Surrogate-model predictions

We ran ML-predicted HSE06 on a Sb substitutional next to a B substitutional in carbon (Fd-3m) and found that its binding energy ((B_C-Sb_C)⁰ from B_C⁻ + Sb_C⁺, isolated defects minus complex) is 0.92 eV.
When a Sn dopant on an Al site next to a N dopant on an O site in alpha-aluminum oxide (R-3c) is calculated with ML-HSE06, the binding energy ((N_O-Sn_Al)⁰ from N_O⁻ + Sn_Al⁺, isolated defects minus complex) is 1.25 eV.
When Zr on Hf's site next to interstitial Mn in monoclinic HfO2 (P21/c) is calculated with estimated HSE06, the binding energy ((Zr_Hf-Mn_i)²⁻ from Zr_Hf⁻ + Mn_i⁻, isolated defects minus complex) is 0.12 eV.
When diffusion of the Se_O-V_O complex in wurtzite beryllia (P6_3mc) (+2 charge state) is calculated with ML-r²SCAN, the migration barrier is 3.22 eV.
We ran ML-predicted HSE06 on a Si dopant on an In site next to a Cl dopant on an O site in cubic indium(III) oxide and found that its binding energy (Fermi energy at the conduction band edge, isolated defects minus complex) is -0.07 eV.
We ran ML-estimated HSE06 on the N interstitial next to a C dopant on a Si site in alpha-quartz silicon dioxide and found that its binding energy (Fermi energy at the conduction band edge, isolated defects minus complex) is 0.89 eV.
When a Zr dopant on an Al site next to a Nb dopant on an Al site in aluminum nitride is calculated with ML-estimated HSE06 (remark: shallow levels aren't counted), the charge-state transition level (2+/+) under the CBM is 2.54 eV.
We ran ML-r²SCAN on Al migration by the interstitial mechanism in InP (F-43m) (zinc-blende, charge +1) and found that its migration barrier is 1.25 eV.
When the Ni interstitial next to a Ge dopant on a Si site in 3C-silicon carbide (F-43m) is calculated with ML-estimated HSE06 (remark: shallow levels aren't counted), the charge-state transition level (2+/+) referenced to the VBM is 0.11 eV.
We ran surrogate HSE06 on a C dopant on an O site next to a Ba dopant on a Ge site in alpha-quartz germania and found that its binding energy ((Ba_Ge-C_O)⁰ from Ba_Ge⁰ + C_O⁰, isolated defects minus complex) is 4.55 eV.
We ran ML-estimated HSE06 on the F interstitial next to a Na dopant on a Sn site in rutile stannic oxide (remark: shallow levels aren't counted) and found that its charge-state transition level (2−/3−) referenced to the VBM is 1.97 eV.
We ran estimated HSE06 on a Mn dopant on a Ga site next to a F dopant on an O site in IGZO (P2/m) (an ordered alloy) (remark: shallow levels aren't counted) and found that its charge-state transition level (2+/+) referenced to the VBM is 0.63 eV.